* Sr3Au2Zn3 (Cmcm): ML-r²SCAN shear modulus G 14.5 GPa
* CaLaIrO6 (P-31c), O vacancy diffusion, path: the easiest: ML-r2SCAN on a learned potential's paths activation energy for migration 0.98 eV
* amorphous aluminum tungsten phosphorus strontium oxynitride (W/(Al+W+P+Sr) = 0.29, P/(Al+W+P+Sr) = 0.19, Sr/(Al+W+P+Sr) = 0.17, N/(N+O) = 0.41): ML-r2SCAN with HSE06's shift (remark: a learned potential made the glass; this method failed a lab check) predicted Tauc band gap 3.70 eV
* Ba2MnIn2SiB12 (P21): ML-r²SCAN K0 115 GPa